Sn(100) on CaF2(111) (fluorite structure) by ML-r2SCAN+rVV10 (remark: this method failed a lab check) → work of separation (WoS) 0.28 J/m^2
spinel magnesium indium sulfide (100)/tetragonal strontium hydride chloride (001) stack by ML-r2SCAN+rVV10 with HSE06 band edges → VBO (film − the substrate) -0.42 eV
amorphous Al₂O₃-SrO-HfO₂ (molar ratio 52.7:30.5:16.8) by ML-r2SCAN+rVV10 (remark: a learned potential made the glass) → elastic modulus 111 GPa
Si–Sb glass (80 at.% Si and 20 at.% Sb) by ML-r2SCAN with HSE06's shift (remark: a learned potential made the glass; this method failed a lab check) → estimated Tauc-plot optical bandgap 0.96 eV
trigonal hafnium disulfide (0001) contacted by tetragonal molybdenum disilicide (110) by ML-r2SCAN+rVV10 with HSE06 band edges (remark: this method failed a lab check) → Ec − EF at the interface 0.24 eV
Ba3Sb2P4 in Cc, no. 9, temp. 300 K by ML-r²SCAN → κ_lat without phonon-isotope scattering 0.91 W/mK
Sr4Sn3S10 in Cmce, (010) surface, from the bulk band edges by ML-HSE06 → IP 5.37 eV
Sr3Rh2Zn2 in Pbcm by ML-PBEsol → modulus of elasticity in shear 21.5 GPa
P-3m1 La2O3(0001) on Fm-3m Mg2Sn(111) by ML-r2SCAN+rVV10 with HSE06 band edges → VBO (film − the substrate) -4.03 eV
interface of GaAs1−xSbx (x = 0.4375) with Si0.75Ge0.125Sn0.125, pseudomorphic on Ge(110) by ML-HSE06+SOC (remark: this method failed a lab check) → VBO (first layer − the second layer) 0.36 eV
NaTmSiTe4 in Pnma, at 300 K by ML-r²SCAN → κ_lat without phonon-isotope scattering 0.74 W/mK
Cu4Hg2Sb2TeSe4S3 in I-4, no. 82, temp. 300 K by ML-r²SCAN → κ_lat without phonon-isotope scattering 0.84 W/mK
NiTiO3 in R-3, (10-14) surface by ML-r²SCAN → E_ads(H) from r2SCAN 0.04 eV
Ca0.31Zr0.26Si0.16B0.27 glass by ML-r²SCAN (remark: a learned potential made the glass) → formation energy relative to the pure elements -0.24 eV/atom
thorium tellurite in P2_1/c, no. 14, temperature: 300 by ML-r2SCAN+rVV10 → r2SCAN-BTE orientationally averaged lattice thermal conductivity at 300 K in the isotopically pure limit 1.61 W/mK
MgCr5S8 in I-4m2, no. 119, Co replacing Mg by ML-HSE06 (remark: further charges may be stable) → trap level Et − Ev (0/-) 1.51 eV